According to ML-vdW-DF-cx, AmSeN [Cmc21] has a predicted band gap of 0.00 eV. According to ML-r2SCAN+D4, Li$_2$AuBi [Pnma, no. 62] has a predicted band gap of 0.00 eV. According to ML-r2SCAN+rVV10, USe2Br [Cmcm] has a predicted band gap of 0.00 eV. According to ML-r2SCAN, Th$_2$HTe$_3$ [Pnma, no. 62] has a predicted band gap of 0.00 eV.